Every entry in this file is a machine-learned estimate of what the listed functional would return, not a calculated or measured result. Some random noise has been added.

For Cu(111) on Sr-ended SrMoO3(001) (cubic perovskite structure) with 0.60 ML of S trapped beneath the film (remark: this method has passed no lab check, and failed one on pairs that react), the ML-estimated r2SCAN+rVV10 separation energy per unit area (after relaxation, impurity kept on the side that minimizes the energy) is 1.8 J/m2.
We consider Na(110) bonded to SrF2(111) (fluorite structure) with 9.7 atoms of S per square nanometre in between (remark: not checked against measurements), for which the ML-estimated r2SCAN relaxed separation work (lower of the values for leaving the impurity on the film or on the substrate) is 0.08 J/m².
For Au(001) bonded to C-ended tungsten carbide-type WC(0001) with F at an areal density of 10.3 nm^-2 in between (remark: this method has passed no lab check, and failed one on pairs that react), ML-estimated r2SCAN+rVV10 gives the relaxed work of separation (cost per unit area of detaching the film, with the impurity on the more favourable face) as 0.65 J/m2.
Property: work of separation (relaxed separated slabs minus the joined interface, per unit area, with the impurity on its preferred side); system: Tl(0001) on NbB(111) (CrB structure) with 6.1e14 atoms/cm² of O trapped beneath the film (remark: not checked against measurements); ML-estimated r2SCAN value: 0.59 J/m2.
When an overlayer of Pt(111) on B-ended TiB2(0001) (aluminium diboride structure) with S at 3.6 atoms per nm² at the buried interface (remark: this method has passed no lab check, and failed one on pairs that react) is treated with ML-estimated r2SCAN+rVV10, the interfacial work of separation is about 2.38 J/m².
We consider the Sc(0001)/ζ-Fe2N-type W2C(111) interface with 6.8 B atoms per square nanometre (remark: this method has passed no lab check, and failed one on pairs that react), for which the ML-estimated r2SCAN+rVV10 interfacial work of separation is 3.9 J/m2.
The entry for the AgMg(110)/N-ended Ta2N(11-21) (ε-Fe2N structure) stack with P at a dose of 9.8e14 cm^-2 between the layers (remark: not checked against measurements) records the ML-estimated r2SCAN work of adhesion (energy per area to part the interface into relaxed surfaces, leaving the impurity where the energy is lower) as 1.0 J/m².
The ML-estimated r2SCAN+rVV10 prediction for the interfacial work of separation (both surfaces relaxed, impurity retained by the one that binds it more strongly) of the interface between Au(111) and NbN(001) (rock salt structure) containing 7.5 Zr atoms per square nanometre (remark: this method has passed no lab check, and failed one on pairs that react) is 3.19 J/m².
This section concerns CuZn(110) on Co2Si-type Ni2Si(210) with 10.5 H atoms per square nanometre where the two meet (remark: not checked against measurements), whose work of separation in ML-estimated r2SCAN is about 1.41 J/m².
Result for Sb(0001) on rock salt-type NaCl(001) with 5.6 atoms of Cl per square nanometre where the two meet (remark: this method failed a lab check: a work of adhesion's change between two substrates), ML-estimated r2SCAN+rVV10 level, interfacial work of separation: 0.23 J/m².
The ML-estimated r2SCAN number for the relaxed film-substrate work of separation of the Rh(001)/zircon-type ScPO4(100) stack with 1.4e15 S atoms per square centimetre between the layers (remark: not checked against measurements) is 0.10 J/m².
